Surrogate-model predictions

InGaZnO4 (P2/m), As on Zn's site next to B on In's site, an ordered alloy
functional: surrogate HSE06
binding energy (positive if they attract) (As_Zn(+3) + B_In(0) → As_Zn–B_In(+3)): 0.51 eV

diamond cubic Si (Fd-3m), interstitial Cu next to interstitial Cu
functional: ML-HSE06
binding energy (positive if they attract) (Cu_i(0) + Cu_i(0) → Cu_i–Cu_i(0)): 0.63 eV

alpha-quartz SiO2 (P3_221, trigonal), Al–Re complex (Al_{Si}–Re_{Si})
functional: surrogate HSE06
binding energy (positive if they attract) (Al_Si(-1) + Re_Si(+2) → Al_Si–Re_Si(+1)): 1.98 eV

c-BN, Ba–Li complex (Ba_{B}–Li_{B})
functional: ML-HSE06
binding energy (positive if they attract) (Fermi level at mid-gap): 0.42 eV

m-HfO2, Ba–Sr complex (Ba_{Hf}–Sr_{Hf})
functional: estimated HSE06
binding energy (positive if they attract) (Ba_Hf(-2) + Sr_Hf(-2) → Ba_Hf–Sr_Hf(-4)): -0.38 eV

bixbyite In2O3 (Ia-3, cubic), F–Ni complex (F_{i}–Ni_{i})
functional: ML-predicted HSE06
binding energy (positive if they attract) (Fermi level at mid-gap): 0.99 eV

sapphire (Al2O3), Mg–Si complex (Mg_{Al}–Si_{O})
functional: estimated HSE06
binding energy (positive if they attract) (between neutral defects): 3.11 eV

HfSiO4 (I41/amd), Y on Si's site next to interstitial Cl
functional: surrogate HSE06
binding energy (positive if they attract) (Y_Si(-1) + Cl_i(+1) → Y_Si–Cl_i(0)): 1.18 eV

cubic Y2O3, As–Sn complex (As_{O}–Sn_{Y})
functional: ML-HSE06
binding energy (positive if they attract) (between neutral defects): 3.29 eV

w-AlN, vacancy–Cr complex (V_{N}–Cr_{i})
functional: estimated HSE06
binding energy (positive if they attract) (between neutral defects): 2.71 eV

zinc-blende InP (F-43m, cubic), P–Co complex (P_{In}–Co_{i})
functional: estimated HSE06
binding energy (positive if they attract) (P_In(+2) + Co_i(+1) → P_In–Co_i(+3)): -0.59 eV

A-type La2O3, Re–Mn complex (Re_{La}–Mn_{i})
functional: ML-predicted HSE06
binding energy (positive if they attract) (Re_La(+2) + Mn_i(+1) → Re_La–Mn_i(+3)): 0.87 eV